Surrogate-model predictions

Pt2Ge(11-21) (P-62m)/LiCoO2(0001) (R-3m) interface | ML-estimated r2SCAN+rVV10 (remark: this method failed a lab check: work of separation) | work of separation: 1.1 J/m²
hexagonal LiO(0001) on cubic DyNiSb(110) | ML-estimated r2SCAN+rVV10 | work of separation: 3.1 J/m²
orthorhombic Cu$_3$Al(001) on hexagonal BaAg$_5$(0001) | ML-estimated r2SCAN+rVV10 | work of separation: 2.2 J/m²
RhSi(110) (FeSi type) covered by Cr(110) | ML-estimated r2SCAN+rVV10 (remark: this method has passed no lab check, and failed one on pairs that react) | work of separation: 3.7 J/m²
Pb(001) on PtCoO2(01−12) (delafossite structure) | ML-estimated r2SCAN+rVV10 (remark: this method has passed no lab check, and failed one on pairs that react) | work of separation: 1.3 J/m²
cubic YH$_2$(111) on hexagonal AlTi$_4$N$_3$(0001) | ML-estimated r2SCAN+rVV10 | work of separation: 2.4 J/m²
hexagonal YCo$_5$(0001) on cubic Nb$_3$Sn(111) | ML-estimated r2SCAN+rVV10 | work of separation: 4.1 J/m²
CaMoO$_4$(001) (scheelite type) covered by Cr(110) | ML-estimated r2SCAN+rVV10 (remark: this method failed a lab check: a work of adhesion's change between two substrates) | work of separation: 1.9 J/m²
cubic Na(100) on cubic LaH$_2$(110) | ML-estimated r2SCAN+rVV10 | work of separation: 0.6 J/m²
cubic Cu$_{15}$Si$_4$(110) on tetragonal MnAl(201) | ML-estimated r2SCAN+rVV10 | work of separation: 3.3 J/m²
V-terminated VB$_2$(0001) (aluminium diboride type) covered by Sr(111) | ML-estimated r2SCAN+rVV10 (remark: this method has passed no lab check, and failed one on pairs that react) | work of separation: 1.9 J/m²
cubic ZrRh$_3$(110) on tetragonal YSi$_2$(001) | ML-estimated r2SCAN+rVV10 | work of separation: 5.2 J/m²
I4/mmm TaNi2(112) on Fm-3m CoSi2(110) | ML-estimated r2SCAN+rVV10 | work of separation: 4.2 J/m²
Fd-3m LiZn(110) on I4/mmm SrGa4(112) | ML-estimated r2SCAN+rVV10 | work of separation: 1.6 J/m²
orthorhombic YSi(001) on cubic Rh(111) | ML-estimated r2SCAN+rVV10 | work of separation: 3.7 J/m²
trigonal SiTe$_2$(10$\bar{1}$0) on trigonal La$_2$O$_3$(0001) | ML-estimated r2SCAN+rVV10 (remark: this method failed a lab check: work of separation) | work of separation: 0.3 J/m²
Pm-3m VTc(110) on Pnma Ni3B(010) | ML-estimated r2SCAN+rVV10 | work of separation: 5.2 J/m²
Pm-3n Nb3Sn(100) on I-4 Cu2ZnSnS4(100) | ML-estimated r2SCAN+rVV10 (remark: this method failed a lab check: work of separation) | work of separation: 2.7 J/m²
Mo$_2$N(100) (anti-anatase type) covered by NiAl(110) | ML-estimated r2SCAN+rVV10 (remark: this method has passed no lab check, and failed one on pairs that react) | work of separation: 3 J/m²
tetragonal NbGa$_3$(001) on cubic LuIr$_2$(111) | ML-estimated r2SCAN+rVV10 | work of separation: 4 J/m²
hexagonal MoTe$_2$(0001) on rhombohedral Tl$_2$O(0001) | ML-estimated r2SCAN+rVV10 | work of separation: 0.4 J/m²
Pnma PtGe(101) on Im-3m Fe(110) | ML-estimated r2SCAN+rVV10 | work of separation: 3.7 J/m²
Zr-terminated Zr$_2$SnC(0001) (211 MAX type) covered by AgMg(110) | ML-estimated r2SCAN+rVV10 (remark: this method has passed no lab check, and failed one on pairs that react) | work of separation: 2.7 J/m²
cubic MgAu(111) on tetragonal Zr$_2$Ni(110) | ML-estimated r2SCAN+rVV10 | work of separation: 2.9 J/m²